Surrogate-model predictions

Task: estimate the ML-estimated r2SCAN+rVV10 result for I4/mmm K2HgO2(001) on Pnma SrSnO3(001).
Answer: work of separation 0.45 J/m²

Q: What does ML-estimated r2SCAN+rVV10 give for a cubic Mo$_{3}$Ge(100)/half-Heusler LiZnN(110) stack (remark: this method failed a lab check: work of separation)?
A: The work of separation is 2.98 J/m².

Q: What does ML-estimated r2SCAN+rVV10 give for Au(001)/anti-anatase-structured Mo$_{2}$N(100) (remark: this method has passed no lab check, and failed one on pairs that react)?
A: The work of separation is 2.78 J/m².

Task: estimate the ML-estimated r2SCAN+rVV10 result for P6/mmm ThIr5(0001) on P63/mmc WB2(0001).
Answer: work of separation 6.83 J/m²

Q: What does ML-estimated r2SCAN+rVV10 give for P21/m ZrSe3(001) on I-42d SiO2(110)?
A: The work of separation is 0.26 J/m².

Task: estimate the ML-estimated r2SCAN+rVV10 result for a hexagonal LiO(10-12)/tetragonal FeGa$_{3}$(101) stack.
Answer: work of separation 3.22 J/m²

Task: estimate the ML-estimated r2SCAN+rVV10 result for a trigonal HfTe$_{2}$(0001)/tetragonal BaTiO$_{3}$(100) stack (remark: this method failed a lab check: work of separation).
Answer: work of separation 0.43 J/m²

Q: What does ML-estimated r2SCAN+rVV10 give for I41/amd Sn(100) on P-6m2 LiPd(10-10)?
A: The work of separation is 2.54 J/m².

Q: What does ML-estimated r2SCAN+rVV10 give for a rhombohedral RbLaO$_{2}$(10-14)/pyrochlore La$_{2}$Sn$_{2}$O$_{7}$(100) stack?
A: The work of separation is 1.44 J/m².

Task: estimate the ML-estimated r2SCAN+rVV10 result for a cubic Si(100)/trigonal BaMg$_{2}$As$_{2}$(0001) stack.
Answer: work of separation 1.25 J/m²

Task: estimate the ML-estimated r2SCAN+rVV10 result for Pm-3m MgPd(100) on P63/mmc Hf2S(0001).
Answer: work of separation 4.21 J/m²

Q: What does ML-estimated r2SCAN+rVV10 give for Sr(111)/antifluorite-structured Na$_{2}$O(110) (remark: this method failed a lab check: a work of adhesion's change between two substrates)?
A: The work of separation is 1.02 J/m².

Task: estimate the ML-estimated r2SCAN+rVV10 result for a B2 HoRh(111)/cubic LaPt$_{2}$(111) stack.
Answer: work of separation 3.14 J/m²

Task: estimate the ML-estimated r2SCAN+rVV10 result for R-3m B6As(0001) on Pn-3m Cu2O(111).
Answer: work of separation 2.93 J/m²

Task: estimate the ML-estimated r2SCAN+rVV10 result for an α-Ga(111)/bcc Na(100) stack.
Answer: work of separation 1.17 J/m²

Task: estimate the ML-estimated r2SCAN+rVV10 result for Cu(001)/B-type pentoxide-structured Ta$_{2}$O$_{5}$(100) (remark: this method failed a lab check: a work of adhesion's change between two substrates).
Answer: work of separation 1 J/m²